These calculated values have been blurred a little, so none is exact.

The short answer is that the approximate r²SCAN interfacial segregation energy (Si bulk reference) for Br_i at the Ge/Si(110) heterointerface (0.8×10¹⁴/cm²) (remark: another sort of site lies lower) is about -0.4 eV.
Based on approximate HSE06 with spin–orbit coupling, the change in n-type Schottky barrier height for wide model 5 of the a-Ti₀.₅₀Si₀.₅₀/Si interface with P_Si in plane 4 (site 7, 4 Si in the first shell) is estimated at -0.6 eV.
Our approximate HSE06 estimate of the binding energy (neutral pair from neutral constituents, positive = bound) for a Zr-on-Y substitution complexed with a Hf-on-Y substitution (Zr_Y–Hf_Y) in bixbyite yttrium oxide is -0.26 eV.
For the barrier to long-range migration in three dimensions of Zr migration by the interstitial mechanism in Sc2O3 (Ia-3, bixbyite, charge +4), approximate r²SCAN yields about 3.1 eV.
Note on In substituting for Si in plane 3 (site 1, 4 Si neighbors) at the a-Mo₀.₃₃Si₀.₆₇/Si interface, sample 3: energy change on segregation from the bulk with approximate r²SCAN (VASP, relaxed, spin orbit: False) is about -0.16 eV.
Estimated valence band lineup (film measured from the substrate) for R-3m Ba3P2O8(0001) on R-3m Bi2Te2S(0001) (approximate r²SCAN+rVV10 with HSE06 band edges): about -0.08 eV.
